Within ML-DFT (r2SCAN), Bi₅Gd₃O₁₂ (I4̄3m, cubic) is found to have a crystallographic density D_x of 8.4 g/cm³.